A fitted model's guesses for possibly hypothetical materials (not simulated directly):

ML-r2SCAN with HSE06 band edges gives the Mg_Pb defect in Na4 O4 Pb1 (P-1, triclinic) (remark: further charges may be stable) a (1-/0) acceptor level above the valence band of 2.0 eV. ML-HSE06 hybrid DFT predicts that the Mg_Al defect in Al3 In1 N4 (Cm, monoclinic) (remark: further charges may be stable) has a (1-/0) acceptor level above the valence band of 0.4 eV. ML-HSE06 hybrid DFT gives the Si_Al defect in Al1 In1 Te3 (Cc, monoclinic) (remark: further charges may be stable) a (1-/0) acceptor level above the valence band of 1.3 eV. ML-DD-RSH-CAM predicts that the Vac_Se defect in S1 Se3 Zn4 (P-43m, cubic) (remark: further charges may be stable) has a (1-/0) acceptor level above the valence band of 2.9 eV. ML-r2SCAN with HSE06 band edges gives Mg on Ca's site in CaCd7O8 (P3m1) (remark: further charges may be stable) a (1-/0) acceptor level above the valence band of 2.3 eV. ML-HSE06 hybrid DFT gives Li on Hg's site in Mg2HgTe3 (Cc) (remark: further charges may be stable) a (1-/0) acceptor level above the valence band of 0.2 eV. ML-HSE06 hybrid DFT predicts that the Va_O defect in O7 V2 Zn2 (P-1, triclinic) (remark: further charges may be stable) has a (1-/0) acceptor level above the valence band of 3.3 eV. ML-r2SCAN+rVV10 with HSE06 band edges gives the Ga_In defect in Bi1 Ga1 In2 Te6 (P21/m, monoclinic) (remark: further charges may be stable) a (1-/0) acceptor level above the valence band of 1.3 eV.